ML estimates for materials that may not exist (not simulated directly)

| Compound | Space group | System | Theory | IP [eV] |
|---|---|---|---|---|
| Ba₂ScAsO₆ | No. 225 | (100)-oriented surface, from the bulk band edges | ML-DFT-HSE06 | 5.2 |
| Hf₃TiO₈ | No. 82 | (102)-oriented surface, from the bulk band edges | ML-DFT-HSE06 | 7.6 |
| KVO₄ | No. 62 | (011)-oriented surface, from the bulk band edges | ML-DFT-HSE06 | 7.2 |
| ZnSr₂V₂O₈ | No. 166 | (011̄5)-oriented surface, from the bulk band edges | ML-DFT-HSE06 | 8.1 |